Machine-learning estimates, not calculations

cubic LiI(110)/rhombohedral ZnGeO₃(0001) junction / ML-predicted r²SCAN+rVV10 / work of interfacial separation: 0.69 J/m²